Estimates for ideal, clean interfaces

Formula; Functional; Remark; Result
tetragonal GeO2(110) grown on CsAgO(110); ML-r2SCAN+rVV10; -; work per unit area to separate the interface into two free surfaces 0.59 J m⁻²
Pm-3m FeCo(110) on I23 Bi12SiO20(110); ML-r2SCAN+rVV10; this method failed a lab check: work of separation; work per unit area to separate the interface into two free surfaces 1.56 J m⁻²
TaN(10-10) (P-62m) grown on TiAl(101); ML-r2SCAN+rVV10; -; work per unit area to separate the interface into two free surfaces 5.73 J m⁻²
B6As(10-11) grown on monoclinic HfZrO4(001) [ferroelectric hafnia (100)]; ML-r2SCAN+rVV10; -; work per unit area to separate the interface into two free surfaces 2.26 J m⁻²
ScB12(111) grown on RbYS2(10-14); ML-r2SCAN+rVV10; this method failed a lab check: work of separation; work per unit area to separate the interface into two free surfaces 0.95 J m⁻²
Cs2S(100) grown on Ca3Ti2O7(100); ML-r2SCAN+rVV10; -; work per unit area to separate the interface into two free surfaces 0.33 J m⁻²
Fm-3m NaCl(100) on Pnnm InS(100); ML-r2SCAN+rVV10; -; work per unit area to separate the interface into two free surfaces 0.23 J m⁻²
MnIr(101) grown on Mo(110); ML-r2SCAN+rVV10; -; work per unit area to separate the interface into two free surfaces 4.74 J m⁻²
Al(111) on MoB2(10−14) (rhombohedral MoB2 structure); ML-r2SCAN+rVV10; this method has passed no lab check, and failed one on pairs that react; reversible work per unit area to separate the interface into two free surfaces 2.68 J m⁻²
BaPdS2(110) grown on BaSnO3(110); ML-r2SCAN+rVV10; -; work per unit area to separate the interface into two free surfaces 0.76 J m⁻²
Pd4S(100) grown on ZnAl2O4(111); ML-r2SCAN+rVV10; this method failed a lab check: work of separation; work per unit area to separate the interface into two free surfaces 2.65 J m⁻²
cubic ZnS(110) grown on CuBSe2(101); ML-r2SCAN+rVV10; -; work per unit area to separate the interface into two free surfaces 0.51 J m⁻²
C2/m Ni3Sn4(001) on P4/mmm MnGa(001); ML-r2SCAN+rVV10; -; work per unit area to separate the interface into two free surfaces 3.39 J m⁻²
Zr(10-10) grown on CuAlSe2(101); ML-r2SCAN+rVV10; this method failed a lab check: work of separation; work per unit area to separate the interface into two free surfaces 2.27 J m⁻²
Mg(10-11) grown on Cu3Au(100); ML-r2SCAN+rVV10; -; work per unit area to separate the interface into two free surfaces 2.52 J m⁻²
Ce(001) in contact with MgWO4(010); ML-r2SCAN+rVV10; this method failed a lab check: a work of adhesion's change between two substrates; reversible work per unit area to separate the interface into two free surfaces 1.97 J m⁻²
Fe3Al(100) grown on LiC(011); ML-r2SCAN+rVV10; this method failed a lab check: work of separation; work per unit area to separate the interface into two free surfaces 1.95 J m⁻²
I4/mcm W2B(101) on C2/m Nb2Se(001); ML-r2SCAN+rVV10; -; work per unit area to separate the interface into two free surfaces 2.54 J m⁻²
Pb(111) on CoO-ended PtCoO2(01−11) (delafossite structure); ML-r2SCAN+rVV10; this method has passed no lab check, and failed one on pairs that react; reversible work per unit area to separate the interface into two free surfaces 1.67 J m⁻²
CaSO4(001) grown on hexagonal CdS(10-10); ML-r2SCAN+rVV10; -; work per unit area to separate the interface into two free surfaces 0.3 J m⁻²
Zr(0001) in contact with MgSiN2(100); ML-r2SCAN+rVV10; this method failed its lab check; reversible work per unit area to separate the interface into two free surfaces 2.75 J m⁻²
HoHg(111) grown on Hf2Ge(101); ML-r2SCAN+rVV10; -; work per unit area to separate the interface into two free surfaces 2.66 J m⁻²
LaSn3(100) grown on β-Co(100); ML-r2SCAN+rVV10; -; work per unit area to separate the interface into two free surfaces 3.12 J m⁻²
TiGa3(001) grown on MnIr(112); ML-r2SCAN+rVV10; -; work per unit area to separate the interface into two free surfaces 3.99 J m⁻²